None of the values below was calculated or measured; each is a machine-learned estimate of what the named method would yield. Some random noise has been added.

For substitutional antimony on the Ge site at the interface of Ge(001) with an overlayer of Tl (remark: an idealized interface), the interfacial segregation energy at the surrogate DFT-r2SCAN level of theory is -1.4 eV.
As for the Se_Si substitutional defect at the interface of Hf₂Cu on SiGe(110) (remark: an idealized interface), the interface segregation energy with surrogate DFT-r2SCAN comes out at -2.1 eV.
According to surrogate DFT-r2SCAN, the segregation energy (best interface site versus semiconductor bulk, negative values favour pile-up) for phosphorus occupying one Si site at the Si(001) face beneath a layer of Y₀.₈Al₀.₂O₁.₅ (remark: an idealized interface; a learned potential made the glass) equals -0.7 eV.
The surrogate DFT-r2SCAN prediction for the interface segregation energy (lowest-energy interface site minus semiconductor bulk site) of sulfur on a host lattice site at the interface of Si(110) with an overlayer of HfGe (FeB type) (remark: an idealized interface) is -3.2 eV.
In the surrogate DFT-r2SCAN description of the Cr (bcc)/Si(111) interface with an interstitial vanadium atom (remark: an idealized interface), the dopant segregation energy is -3.3 eV.
The segregation energy that surrogate DFT-r2SCAN assigns to a single sulfur interstitial sitting between the ScGe film and the SiGe(001) surface (remark: an idealized interface) is -2.1 eV.
The surrogate DFT-r2SCAN value of the interfacial segregation energy for sulfur at a site normally held by Si at the plane of contact between Zr₂Cu and Si(111) (remark: an idealized interface) is about -2.5 eV.
[surrogate DFT-r2SCAN] The interfacial segregation energy for substitutional arsenic placed at the Ir (fcc)-on-Ge(001) interface (remark: an idealized interface) is -1.3 eV.
If surrogate DFT-r2SCAN is used for interstitial tantalum at the Si(111) face beneath a layer of Nb₃Ge (remark: an idealized interface), the resulting bulk-to-interface segregation energy is -3.71 eV.
